| Formula | Symmetry | Method | Shear-wave speed cs [km/s] |
|---|---|---|---|
| NaNi6In13 | I-4m2 | ML-r²SCAN | 2.2 |